Surrogate-model predictions

{"compound": "Pm-3m SrMg(100) on R-3m NaInSe2(01-12)", "method": "estimated r2SCAN+rVV10", "remark": "this method failed a lab check: work of separation", "work of separation [J/m²]": 2.14}
{"compound": "film of ZrSe3(001) (P2_1/m) on Au2O3(100) (Fdd2)", "method": "estimated r2SCAN+rVV10", "work of separation [J/m²]": 0.44}
{"compound": "film of Fe2O3(0001) (R-3c) on GeTe(111) (Fm-3m)", "method": "estimated r2SCAN+rVV10", "work of separation [J/m²]": 1.16}
{"compound": "R-3m Y2C(0001) on P63/mmc Co(10-11)", "method": "estimated r2SCAN+rVV10", "work of separation [J/m²]": 3.36}
{"compound": "Pm-3m YPd3(111) on P4bm Ba2TiSi2O8(100)", "method": "estimated r2SCAN+rVV10", "remark": "this method failed a lab check: work of separation", "work of separation [J/m²]": 1.12}
{"compound": "film of Co2MnAl(100) (Fm-3m) on HfH2(101) (I4/mmm)", "method": "estimated r2SCAN+rVV10", "work of separation [J/m²]": 3.37}
{"compound": "Fm-3m MgSe(100) on Fm-3m Rb2Te(110)", "method": "estimated r2SCAN+rVV10", "work of separation [J/m²]": 0.32}
{"compound": "film of ZrAl3(001) (I4/mmm) on In(101) (I4/mmm)", "method": "estimated r2SCAN+rVV10", "work of separation [J/m²]": 1.68}
{"compound": "Pnma Ru2Si(100) on P63mc ZnS(10-10) [4H polytype]", "method": "estimated r2SCAN+rVV10", "remark": "this method failed a lab check: work of separation", "work of separation [J/m²]": 1.98}
{"compound": "P-4m2 InGaAs2(100) [zincblende (110)] on F-43m CuI(100)", "method": "estimated r2SCAN+rVV10", "work of separation [J/m²]": 0.39}
{"compound": "film of ZrCl2(0001) (R3m) on RbCaF3(110) (Pm-3m)", "method": "estimated r2SCAN+rVV10", "work of separation [J/m²]": 0.19}
{"compound": "Pb(001) bonded to diamond-type C(110)", "method": "estimated r2SCAN+rVV10", "remark": "this method failed its lab check", "work of separation [J/m²]": 1.84}